# Predictions of a model fitted to DFT for materials that may not exist (not calculations)

[ML-r2SCAN] RbLi2Fe2(BO3)3 (space group P2/c): ρ = 3.2 g cm⁻³
[ML-r2SCAN+U] VLaO4 (space group I4_1md): ρ = 5.1 g cm⁻³
[ML-r2SCAN+rVV10] Ba5Nb4O15 (space group P-3m1): ρ = 6.3 g cm⁻³
[ML-r2SCAN+U] NiVO2 (space group C2/m): ρ = 5.9 g cm⁻³
[ML-r2SCAN+rVV10] Hg2Se (space group P6/mmm): ρ = 10 g cm⁻³
[ML-r2SCAN] Ti2GeSn2Te (space group P4mm): ρ = 7.2 g cm⁻³
[ML-r2SCAN] YAg4Al (space group I4/mmm): ρ = 8.1 g cm⁻³
[ML-r2SCAN] TiOsBe2 (space group I2_12_12_1): ρ = 9 g cm⁻³
[ML-HSE06] CoPtTi2O6 (space group Ibca): ρ = 6.8 g cm⁻³
[ML-r2SCAN] Rh4P (space group Pbcm): ρ = 11 g cm⁻³
[ML-r2SCAN] PtTeO4 (space group Pna21): ρ = 8.4 g cm⁻³
[ML-r2SCAN] Fe7TiW12O48 (space group P1): ρ = 4.9 g cm⁻³
[ML-r2SCAN] Ba2Pt2Ga (space group Immm): ρ = 9 g cm⁻³
[ML-HSE06] FrCa3CuSn2Se4 (space group P6_3/mmc): ρ = 4.8 g cm⁻³
[ML-r2SCAN+rVV10] SrHfTe3 (space group P6_3/mmc): ρ = 6.5 g cm⁻³
[ML-r2SCAN+U] Li2NiPdO4 (space group P2/m): ρ = 5.5 g cm⁻³
[ML-r2SCAN] TaNb6Sb (space group Amm2): ρ = 10 g cm⁻³
[ML-r2SCAN] Ca4HfGeO8 (space group P2_1/m): ρ = 4.9 g cm⁻³
[ML-LDA] Mn4Al3Si5 (space group P4mm): ρ = 5.4 g cm⁻³
[ML-r2SCAN+rVV10] TlAlO2(OH)2 (space group Pc): ρ = 6.1 g cm⁻³
[ML-r2SCAN+rVV10] CuNb2Se4 (space group P3m1): ρ = 6.6 g cm⁻³
[ML-r2SCAN] LaPt2In3 (space group P6/mmm): ρ = 11 g cm⁻³
[ML-r2SCAN] PdCoNi4 (space group C2/m): ρ = 10 g cm⁻³
[ML-r2SCAN] Ta4C3As2 (space group P-3m1): ρ = 12 g cm⁻³
[ML-r2SCAN] V2ThCe7N16 (space group P4/mmm): ρ = 7.2 g cm⁻³
[ML-r2SCAN] BaSrAc2Tc2N8 (space group C2/c): ρ = 6.5 g cm⁻³
[ML-r2SCAN] BaAgVO4 (space group P21/c): ρ = 5.4 g cm⁻³
[ML-r2SCAN] RuPt6Rh4Se2 (space group Pnma): ρ = 15 g cm⁻³
[ML-r2SCAN] Y5Ga2Se2 (space group Cmce): ρ = 5.6 g cm⁻³
[ML-r2SCAN] Ni6Ga3SnAs2 (space group Pmn2_1): ρ = 8.2 g cm⁻³
[ML-r2SCAN] La6Ni12Ge3P10Ru2 (space group P4mm): ρ = 7.2 g cm⁻³
[ML-r2SCAN] Sc6Gd2O11 (space group Pm): ρ = 5.3 g cm⁻³